Properties predicted by machine learning for real and hypothetical materials (not first-principles results)

PuF3 (space group Fm-3m); ML-r2SCAN; mh* 35 m₀
Cs2AgVS4 (space group Fddd); ML-r2SCAN and r2SCAN+rVV10; static dielectric constant ε0 6.7
Ti2N(101) (anti-rutile structure) covered by Os(0001); ML-r2SCAN+rVV10 (remark: this method failed a lab check); W_sep 3.99 J m-2
film of Ni3Sb on InGaP2(001); ML-r2SCAN with HSE06 band edges (remark: this method failed a lab check); n-type Schottky barrier height 0.86 eV
InAlAs (In content 12.5%)/GaAs on AlP(001); ML-HSE06 with spin–orbit coupling (remark: this method failed a lab check); CBM of GaAs relative to In0.125Al0.875As 0.37 eV
(101) Ho2ZnSb4 surface (space group P-4m2); ML-r2SCAN; work function φ 4.50 eV
K3Cu(CN)4 (space group R3c); ML-r2SCAN (remark: without LO-TO splitting); highest phonon wavenumber at q = 0 (without LO–TO splitting) 2221 cm⁻¹
K2LiCaCl5 (space group P-1); ML-r2SCAN+rVV10; me* 0.54 m₀
Ba2CaMoO6 (space group I4/m), at 300 K; ML-r2SCAN; κ_lat without phonon-isotope scattering 1.41 W/mK
Ta4PbC3 (space group R-3m); ML-r2SCAN; predicted bandgap energy 0.00 eV
PrFeCo4 (space group P-6m2); ML-r2SCAN; E_f 0.01 eV/atom
NaTaO3/SrSn0.5Ti0.5O3 on SrZrO3(001); an ML model of a dielectric-dependent hybrid with spin–orbit coupling (remark: this method failed a lab check); VBM of NaTaO3 relative to SrSn0.5Ti0.5O3 0.26 eV